Estimates, from a fitted model

compound | ML-estimated lattice constant a [nm]
Rh₁₄La₂B (space group P4₂/mnm), 0.74
Cd₀.₉₉Mn₀.₀₁Ga₂Se₃.₉₅ (space group Fd-3m), 0.607
W₂CoTb₂Ba₂O₁₂ (space group R-3m), 0.508
Ga₃MnCsC₃ (space group Fm-3m), 0.80
Na4AlCu3N8 (space group R-3m), 0.593
K2ReCl9 (space group P-62m), 0.99
FeSiGe (space group P4/nmm), 0.432
Zn₂Pr₂SiO₇ (space group P-42₁m), 0.79
Ca2MnAlPO3 (space group P4/nmm), 0.398
In₂Zn₂Gd (space group I4/mmm), 0.427
AlFe₂YO₆ (space group R-3), 0.76
Ti₅.₀₆₄Ge₂.₅₅₉Al₀.₀₇₅₄I₀.₃₀₁₆ (space group P6₃/mcm), 0.82
La₀.₆Y₀.₄Cu₂ (space group P6/mmm), 0.451
KIF₂ (space group R-3m), 0.457
Ir₂Al₄O₉ (space group P-3c1), 0.603
GaH₃ (space group P6₃/m), 0.68
Rb₃TeH (space group Pm-3m), 0.543
SbBr4 (space group I41/amd), 1.04
Ba6Sn5N (space group R-3c), 1.08
AlBr₉C₃ (space group P4₂/n), 1.17
Nd4Be33Pt16 (space group I-43d), 0.87
IrCuCoPt (space group Fm-3m), 0.430